Compound	Space group	Theory	Result
Na3Sr2SbO6	#12	ML-hybrid DFT (HSE06)	estimated band gap 4.09 eV
BaAg2TiSe4(010) surface	#23	ML-r2SCAN+rVV10	surface energy 0.38 J/m^2